Estimates, from a fitted model

For each compound: ML-estimated work function [electron volts]; ML-estimated Debye temperature θ_D [K]; ML-estimated thermal conductivity [W/(cm K)]; ML-estimated incompressibility [gigapascals]; ML-estimated formation enthalpy per atom [eV atom⁻¹]
CuPS2: 5.17 327 0.0202 52 -0.29
strontium barium oxide Sr0.97Ba0.03O4: 4.74 290 0.0132 46 -1.3
erbium bismuth sulfide ErBiS: 4.30 180 0.139 63 -1.4
cerium chromium boride Ce3CrB7: 2.62 521 0.078 150 -0.65
scandium boride ScB6: 5.21 813 0.51 170 -0.41
scandium telluride Sc3Te4: 4.40 243 0.0399 46 -1.4
strontium lanthanum indium oxide Sr2LaIn2O7 (I4/mmm): 4.30 405 0.0207 120 -2.7
IrGeS: 5.10 407 0.148 170 -0.55
YC6: 4.58 546 0.417 140 -0.08
lanthanum strontium boride La0.7Sr0.3B6: 2.51 788 0.57 170 -0.49
niobium silicide Nb5Si2: 4.06 399 0.155 190 -0.48
Hf3Zn intermetallic: 4.02 269 0.157 120 -0.18
CaTa6 intermetallic (Pm-3m): 3.31 224 0.170 140 0.10
Rb2TeH6: 3.70 161 0.0166 10 -0.30
La3Mg2Co4 intermetallic: 2.78 216 0.0270 55 -0.12
potassium osmium arsenide KOs2As2: 1.32 209 0.094 55 -0.22
Ag0.3Na0.7SbSe2F6 (C2/c): 5.76 199 0.0081 22 -1.9
CsSb2Mo2: 2.17 168 0.0327 33 -0.22
lanthanum calcium boride La0.7Ca0.3B6: 2.63 809 0.53 170 -0.48
zirconium aluminum silicide Zr5Al2.46Si0.54: 3.87 358 0.068 110 -0.57
Sr0.1Ca0.9TeO3: 4.63 300 0.0171 40 -2.2
EuRu6 intermetallic: 4.02 329 0.247 210 0.01
gallium germanide Ga11Ge19: 4.48 297 0.181 60 -0.01
GeP2H5Cl3O: 4.94 203 0.0128 10 -0.64